# A fitted model's guesses for real and hypothetical materials (not simulated directly)

With ML-r²SCAN+rVV10, we obtain for Sr2OBr2 [Ibam] a bulk modulus K of 36.5 GPa.
Calculations on the P42/mnm MnF2(110)/F-43m InAs(110) interface with ML-r²SCAN+rVV10 (remark: this method failed a lab check) yield an ideal work of separation (W_sep) of 0.64 J/m2.
With ML-r²SCAN with HSE06 band edges, we obtain for H-terminated diamond(100) with a NbAl3 overlayer (remark: this method failed a lab check) an Ec − EF at the interface of 4.85 eV.
Calculations on ZrSiSe/1L-PbI2 with ML-r²SCAN+rVV10 yield an energy per unit area to separate the interface into unrelaxed slabs of 0.21 J/m2.
Calculations on amorphous 94.7TiO2·5.3La2O3 with ML-r²SCAN with HSE06's shift (remark: a learned potential made the glass; this method failed a lab check) yield a predicted Tauc gap of 4.06 eV.
With ML-r²SCAN+rVV10, we obtain for Cd2Si2BiSe3 [P312] a predicted band gap Eg of 0.12 eV.
Calculations on the (112) surface of Sr2Pt2Ni [Immm] with ML-r²SCAN yield an electron work function of 2.87 eV.
Calculations on Cs2Sm4MgSnTe10 [P2/c] with ML-r²SCAN+rVV10 (remark: 4f levels left out) yield a predicted band gap Eg of 0.10 eV.